Estimates, from a fitted model

For each compound: ML-estimated heat of formation [eV/atom]; ML-estimated bulk modulus [GPa]; ML-estimated isotropic shear modulus [GPa]; ML-estimated Debye temperature Θ_D [K]; ML-estimated volume per atom [Å³/atom]
KCl0.46Br0.54: -2.15 16.8 9 193 33.5
MoNd2: 0.06 54 20 172 26.9
Ga4N: -0.11 77 48 320 16.81
Tl2CoCl4: -1.09 19.6 8 142 27.9
In2NiO4: -1.71 178 60 409 12.01
orthorhombic potassium tetrachloroborate (Pnma, No. 62): -1.58 10.6 4.9 177 26.4
SbS0.7Se0.3I: -0.31 20.5 11 145 30.1
barium gallate: -2.59 82 37 356 15.55
CoI3Br5: -0.26 9.4 5.4 107 35.6
Bi2S5O13: -1.29 24.6 17 243 14.87
Eu2S2O: -2.59 85 35 268 20.2
PPt: -0.57 186 58 266 15.71
Mo1.13Pt0.87: -0.27 297 120 382 15.15
Fe2(SO4)3(K2O)9: -1.95 39.3 15 302 17.93
SbTl3: -0.05 31.4 10 101 29.2
Ho5Mg24: -0.05 42.3 22 313 24.6